Formula, Space group, Functional, Bulk resistivity at room temperature [uOhm cm]
Ti2GaGeC, P2_1/m, ML-r2SCAN meta-GGA, 32.9
Nb3N4, P-31m, ML-r2SCAN meta-GGA, 144
YGaSi4, Cmmm, ML-DFT (PBEsol), 21.1
CaFe, Cmcm, ML-r2SCAN meta-GGA, 40.8